Values estimated by a neural network for known or invented materials.

[ML-DFT (r2SCAN)] Ag3Au2Zn3 (Pmmm): ΔH_f = -0.10 eV atom⁻¹